Surrogate-model predictions for possibly hypothetical materials:

ML-r2SCAN+rVV10 predicts that cubic Ir(111) grown on hexagonal V₂AlC(101̄0) (remark: this method failed a lab check) has a work per unit area to separate the interface into two free surfaces of 3.78 J m-2.

ML-r2SCAN+rVV10 gives tetragonal Nb₃B₂(100) grown on A15 Nb₃Au(110) (remark: this method failed a lab check) a work per unit area to separate the interface into two free surfaces of 5.54 J m-2.

ML-r2SCAN+rVV10 gives cubic Rb₂O(111) grown on body-centered tetragonal In(101) (remark: this method failed a lab check) a work per unit area to separate the interface into two free surfaces of 0.38 J m-2.

ML-r2SCAN+rVV10 predicts that P213 RhSi(100) on P4/nmm AgLaOS(102) (remark: this method failed a lab check) has a work per unit area to separate the interface into two free surfaces of 1.46 J m-2.

ML-r2SCAN+rVV10 predicts that cubic KMgF₃(100) grown on pyrite-type RuSe₂(100), coincidence cell 2 (remark: this method failed a lab check) has a work per unit area to separate the interface into two free surfaces of 0.42 J m-2.

ML-r2SCAN+rVV10 gives rocksaline MgMoN₂(0001) grown on trigonal ZrSe₂(0001) (remark: this method failed a lab check) a work per unit area to separate the interface into two free surfaces of 1.34 J m-2.

ML-r2SCAN+rVV10 gives orthorhombic Cu₃Sn(100) grown on hexagonal Na₃As(0001) (remark: this method failed a lab check) a work per unit area to separate the interface into two free surfaces of 0.70 J m-2.

ML-r2SCAN+rVV10 predicts that fcc Cu(111) grown on rhombohedral RbLuSe₂(101̄4) (remark: this method failed a lab check) has a work per unit area to separate the interface into two free surfaces of 0.91 J m-2.

ML-r2SCAN+rVV10 gives cubic Mo₃Ga(100) grown on orthorhombic Ag₂GeO₃(010) (remark: this method failed a lab check) a work per unit area to separate the interface into two free surfaces of 3.22 J m-2.

ML-r2SCAN+rVV10 gives Fm-3m ZrC(100) on Fm-3m CdF2(110) (remark: this method failed a lab check) a work per unit area to separate the interface into two free surfaces of 1.38 J m-2.

ML-r2SCAN+rVV10 gives I4/mmm TiAl3(112) on R-3m HgIn(01-12) (remark: this method failed a lab check) a work per unit area to separate the interface into two free surfaces of 1.77 J m-2.

ML-r2SCAN+rVV10 gives cubic RhSi(110) grown on cuprite Cu₂O(111) (remark: this method failed a lab check) a work per unit area to separate the interface into two free surfaces of 2.14 J m-2.

ML-r2SCAN+rVV10 predicts that cubic CdSe(110) grown on cubic Mo₃Si(110) (remark: this method failed a lab check) has a work per unit area to separate the interface into two free surfaces of 2.53 J m-2.

ML-r2SCAN+rVV10 predicts that rock-salt CdO(100) grown on cubic BeSe(100) (remark: this method failed a lab check) has a work per unit area to separate the interface into two free surfaces of 1.56 J m-2.

ML-r2SCAN+rVV10 gives trigonal CaZn₂P₂(0001) grown on tetragonal TaO₂(101), coincidence cell 4 (remark: this method failed a lab check) a work per unit area to separate the interface into two free surfaces of 1.20 J m-2.

ML-r2SCAN+rVV10 predicts that Immm RbO(001) on P63/mmc WSe2(0001) (remark: this method failed a lab check) has a work per unit area to separate the interface into two free surfaces of 0.33 J m-2.

ML-r2SCAN+rVV10 predicts that tetragonal LiOH(001) grown on monoclinic MgWO₄(010) (remark: this method failed a lab check) has a work per unit area to separate the interface into two free surfaces of 0.57 J m-2.

ML-r2SCAN+rVV10 gives trigonal Ti₆O(101̄0) grown on cubic LaS(100) (remark: this method failed a lab check) a work per unit area to separate the interface into two free surfaces of 1.91 J m-2.

ML-r2SCAN+rVV10 predicts that orthorhombic Bi₂TeO₆(010) grown on cubic GeTe(100) (remark: this method failed a lab check) has a work per unit area to separate the interface into two free surfaces of 1.10 J m-2.

ML-r2SCAN+rVV10 predicts that orthorhombic MoO₃(100) grown on tetragonal Zr₃GeO₈(001) (remark: this method failed a lab check) has a work per unit area to separate the interface into two free surfaces of 0.42 J m-2.

ML-r2SCAN+rVV10 gives rhombohedral BaSnF₆(112̄0) grown on cubic CdTe(110) (remark: this method failed a lab check) a work per unit area to separate the interface into two free surfaces of 0.23 J m-2.

ML-r2SCAN+rVV10 predicts that cubic HoTl(100) grown on cubic AlP(110) (remark: this method failed a lab check) has a work per unit area to separate the interface into two free surfaces of 2.34 J m-2.

ML-r2SCAN+rVV10 predicts that Fm-3m Ac(100) on P-3m1 Li2CeN2(0001) (remark: this method failed a lab check) has a work per unit area to separate the interface into two free surfaces of 0.98 J m-2.

ML-r2SCAN+rVV10 predicts that orthorhombic Ir₃Si₄(100) grown on trigonal MgBr₂(0001), coincidence cell 2 (remark: this method failed a lab check) has a work per unit area to separate the interface into two free surfaces of 0.28 J m-2.